Estimates, from a fitted model

For each compound: ML-estimated Debye temperature [kelvin]; ML-estimated melting point [K]
Co6BMo6 = 483 1712
Nb0.93Co0.07 = 281 2139
Zr3Mo2As6SeS18 = 238 989
BMoPt = 386 1841
CsFeH4C4O10 (space group C2/m) = 295 667
Zr0.8Lu0.2As1.58Se0.39 = 314 1713
KCdAs (space group P4/nmm) = 222 1149
Ti2BS = 651 2249
Cu4Sn = 294 1062
Y0.7La0.3 = 194 1375
CRhSb (space group Pnma) = 349 1321
AgS2 = 238 857
Au0.8Pt0.2Be2 = 387 1541
K2In0.85Al0.15P2S7 = 209 867
As3Te4 = 181 674
Sr2BPt3 = 240 1780
Pr2Ru2S7 (space group Fd-3m) = 343 1569
IrPt3 = 271 1984
Rb0.95Cd0.558Fe1.302Se2 = 172 1171
TaSe1.5O0.5 (space group P6_3/mmc) = 198 1534
Li4CoAuO5 = 436 1262
In7Sb6As = 210 839
SrP3 = 301 1315
PrAs12C4 (space group Im-3) = 243 996
LaSi2Ge2 = 322 1254
AlFe2 = 494 1604
LaSi2Sn = 304 1419
EuB6Pt12 = 260 1719
IrPt8 = 240 1900
ZrSnRu = 313 1911
Zr0.9Hf0.1As1.4Se0.5 = 349 1763
CaNb6In5 (space group R-3m) = 291 1674